ML-DFT-r2SCAN gives a (10-11)-oriented surface of MnRh3Al2 [P-3m1, No. 164] a surface energy of 2.42 J/m2.

ML-r2SCAN+rVV10 predicts that a (001)-oriented surface of Ba3Pd2Bi4 [C2/m, No. 12] has a surface energy of 0.59 J/m2.

ML-r2SCAN+rVV10 gives a (100)-oriented surface of BaPtSe3 [Pnma, No. 62] a surface energy of 0.58 J/m2.

ML-r2SCAN+rVV10 gives a (100)-oriented surface of Ba2MnS3 [Cmcm, No. 63] a surface energy of 0.70 J/m2.

ML-r2SCAN+rVV10 predicts that a (100)-oriented surface of CaMgS2 [Fd-3m, No. 227] has a surface energy of 0.59 J/m2.

ML-DFT-r2SCAN predicts that a (10-10)-oriented surface of BaZn7O8 [P63cm, No. 185] has a surface energy of 0.92 J/m2.

ML-DFT-r2SCAN gives a (0001)-oriented surface of SrLa2Cl6 [P63/mcm, No. 193] a surface energy of 0.18 J/m2.

ML-DFT-r2SCAN gives a (201)-oriented surface of As16O41 [C2, No. 5] a surface energy of 0.85 J/m2.

ML-DFT-r2SCAN predicts that a (130)-oriented surface of Ge2Mo35Pt3 [C2, No. 5] has a surface energy of 2.92 J/m2.

ML-DFT-r2SCAN gives a (001)-oriented surface of Ru3GaGe2 [P4/mmm, No. 123] a surface energy of 1.64 J/m2.

ML-DFT-r2SCAN gives the (100) surface of CaYTa9Al6Co2Si16 [Cmm2] a surface energy of 1.73 J/m2.

ML-r2SCAN+rVV10 predicts that a (11-20)-oriented surface of PbHfS3 [R3c, No. 161] has a surface energy of 0.76 J/m2.